Estimates from a network trained on simulations for materials that may not exist (not simulated directly):

With ML-r2SCAN, we obtain for the WSi2/GaAs(001) interface a specific interfacial energy of 2.07 J m⁻².
Calculations on the AuIn2/ZnO(000-1) interface with ML-r2SCAN yield a specific interfacial energy of 0.97 J m⁻².
With ML-r2SCAN, we obtain for the Sn/ZnSe(110) interface a specific interfacial energy of 0.45 J m⁻².
With ML-r2SCAN, we obtain for the TaNi2/ZnS(001) interface a specific interfacial energy of 1.13 J m⁻².
Calculations on the ScPd/Si(001) interface with ML-r2SCAN yield a specific interfacial energy of 0.23 J m⁻².
With ML-r2SCAN, we obtain for the Ga/CdSe(10-10) interface a specific interfacial energy of 0.32 J m⁻².
Calculations on the Yb3Ge5/AlP(001) interface with ML-r2SCAN yield a specific interfacial energy of 0.38 J m⁻².
With ML-r2SCAN, we obtain for the IrSn2/N-terminated diamond(001) interface a specific interfacial energy of 3.94 J m⁻².